# A fitted model's guesses for known or invented materials (not simulated directly)

Si in Fd-3m, Al on Si's site by ML-r²SCAN with HSE06 band edges (remark: further charges may be stable) → (0/-1) acceptor level above the valence band 0.05 eV
Bi2Tl6Ca9Se9O6 in #1, N on the Se site by ML-r²SCAN with HSE06 band edges (remark: further charges may be stable) → (0/-1) acceptor level above the valence band 0.06 eV
W2InAgO8 in #13, Cu on the In site by ML-DD-RSH-CAM (remark: further charges may be stable) → (0/-1) acceptor level above the valence band 1.66 eV
WAg2S4 in #121, Si on the S site by ML-HSE06 (remark: further charges may be stable) → (0/-1) acceptor level above the valence band 1.49 eV
BaAu2Se4 in Fddd, Cd on Au's site by ML-r²SCAN+rVV10 with HSE06 band edges (remark: further charges may be stable) → (0/-1) acceptor level above the valence band 0.46 eV
Bi2Se2S in #160, Pb on the Bi site by ML-HSE06 (remark: further charges may be stable) → (0/-1) acceptor level above the valence band 0.03 eV
CuYS2 in #62, vanadium on the Cu site by ML-r²SCAN with HSE06 band edges (remark: further charges may be stable) → (0/-1) acceptor level above the valence band 2.47 eV
Mo6Tl2MgO13 in #63, Li on the Mg site by ML-r²SCAN with HSE06 band edges (remark: further charges may be stable) → (0/-1) acceptor level above the valence band 0.65 eV
Sr6SeS5 in #12, Eu on the Sr site by ML-r²SCAN+rVV10 with HSE06 band edges (remark: further charges may be stable) → (0/-1) acceptor level above the valence band 3.25 eV
ordered CuAlTe1.5S0.5 in #5, Mg on the Al site by ML-r²SCAN+rVV10 with HSE06 band edges (remark: further charges may be stable) → (0/-1) acceptor level above the valence band 0.05 eV
VHfAgO5 in #15, Si on the vanadium site by ML-HSE06 (remark: further charges may be stable) → (0/-1) acceptor level above the valence band 0.56 eV
RhCuS2 in #166, vacant Cu site by ML-r²SCAN+rVV10 with HSE06 band edges (remark: further charges may be stable) → (0/-1) acceptor level above the valence band 0.10 eV
Ti4Ba2O9F2 in #12, N on the O site by ML-HSE06 (remark: further charges may be stable) → (0/-1) acceptor level above the valence band 1.92 eV
Ni3Cs2S4 in #194, H in an interstitial position by ML-r²SCAN+rVV10 with HSE06 band edges (remark: further charges may be stable) → (0/-1) acceptor level above the valence band 1.86 eV
PdSO3 in C2/m, Pd vacancy by ML-r²SCAN+rVV10 with HSE06 band edges (remark: further charges may be stable) → (0/-1) acceptor level above the valence band 0.48 eV
ordered Ga0.25Al0.75N in #6, Co on the Ga site by ML-HSE06 (remark: further charges may be stable) → (0/-1) acceptor level above the valence band 2.05 eV
MgAg2SiSe3S in #8, vacant S site by ML-DD-RSH-CAM (remark: further charges may be stable) → (0/-1) acceptor level above the valence band 1.98 eV
ordered BaHf0.5Ti0.5O3 in #99, Al on the Hf site by ML-r²SCAN with HSE06 band edges (remark: further charges may be stable) → (0/-1) acceptor level above the valence band 0.74 eV
Sb2S3 in #62, Se on the Sb site by ML-HSE06 (remark: further charges may be stable) → (0/-1) acceptor level above the valence band 0.85 eV
Y2(CN2)3 in R-3c, Sn on Y's site by ML-r²SCAN with HSE06 band edges (remark: further charges may be stable) → (0/-1) acceptor level above the valence band 2.46 eV
ordered AlSb0.5As0.5 in #94, vacant Al site by ML-r²SCAN+rVV10 with HSE06 band edges (remark: further charges may be stable) → (0/-1) acceptor level above the valence band 0.42 eV
Co5RbS8 in #12, Sn on the Rb site by ML-r²SCAN with HSE06 band edges (remark: further charges may be stable) → (0/-1) acceptor level above the valence band 0.81 eV
Ba(AsI6)2 in P1, Mo on As's site by ML-HSE06 (remark: further charges may be stable) → (0/-1) acceptor level above the valence band 1.15 eV
InMn2SiSe4 in #82, Y on the Se site by ML-r²SCAN with HSE06 band edges (remark: further charges may be stable) → (0/-1) acceptor level above the valence band 1.36 eV